Predictions of a model fitted to DFT for possibly hypothetical materials (not simulated directly).

compound & symmetry & theory & result \\
\hline
RbMgS(11-24) & P6_3/mmc & ML-RPBE & specific surface energy 0.11 J/m2 \\
LaTiAu6 & P4/mmm & ML-r2SCAN & estimated bandgap energy 0.00 eV \\